Machine-learning estimates for real and hypothetical materials (not calculations)

Compound & Space group & Case & Method & Remark & Result \\
\hline
CaF₆Mn₂ & #60 & neutral missing calcium atom, Ca-rich & ML-r²SCAN+U & - & defect formation energy 9.29 eV \\
Ga₂O₅Sr₂ & #61 & - & ML-r²SCAN+rVV10 & - & incompressibility 96 GPa \\
C₂CaO₆Sn & #4 & - & ML-r²SCAN+rVV10 & - & formation energy -1.95 eV atom⁻¹ \\
amorphous SiO₂–HfO₂ dielectric stack incorporating a layer of Dy–Tm–O with cation fractions of 75% Dy and 25% Tm & - & - & ML-r²SCAN & a learned potential made the glass; this method failed a lab check; the HfO2 is largely crystalline & gate threshold voltage shift -0.350 V \\
C₁₄H₁₄CdCl₂N₂O₄ & #2 & - & ML-r²SCAN+rVV10 & - & G 6.8 GPa \\
monoclinic As₂Te₃(100)/orthorhombic AgCuS(010) stack & - & - & ML-r²SCAN+rVV10 & this method failed a lab check & work of separation (WoS) 0.31 J/m2 \\
film of half-Heusler YNiSb(110) on rhombohedral RbLaO₂(0001), fit 2 & - & - & ML-r²SCAN+rVV10 with HSE06 band edges & - & valence band offset (YNiSb relative to RbLaO₂) 0.46 eV \\
Al0.6875Ga0.3125As0.375P0.625/GaAs0.5Sb0.5 on GaAs(001) & - & - & ML-HSE06 with spin–orbit coupling & this method failed a lab check & conduction band offset (GaAs₀.₅Sb₀.₅ relative to Al₀.₆₈₇₅Ga₀.₃₁₂₅As₀.₃₇₅P₀.₆₂₅) 0.23 eV \\
SrP2S4 & Fddd & - & ML-HSE & - & clamped-ion dielectric permittivity ε(∞) 4.96 \\
amorphous Fe₀.₅₉Al₀.₁₉Hf₀.₁₂B₀.₁ & - & - & ML-r²SCAN & a learned potential made the glass & mass per unit volume 7.78 g cm⁻³ \\
S₈SrW₄ & #166 & - & ML-r²SCAN & - & predicted electronic band gap 0.70 eV \\
V5NbC4 & C2/m & (11-2) surface & ML-r²SCAN & - & E_surf 2.13 J/m2 \\
AsGeTh₂ & #166 & - & ML-r²SCAN & - & intraband plasma frequency 3.69 eV \\
Bi12O29 & C2/m & (001) surface & ML-r²SCAN & - & r2SCAN-calculated adsorption energy E_ads for OH 1.29 eV \\
amorphous Sc₀.₅₆Y₀.₃₂Si₀.₁₂O₁.₅₆ & - & - & ML-r²SCAN & a learned potential made the glass & predicted band gap (tail states included) 4.17 eV \\
Tl(0001) on In2O3(11−20) (corundum structure) & - & - & ML-r²SCAN+rVV10 with HSE06 band edges & - & n-type SBH -0.57 eV \\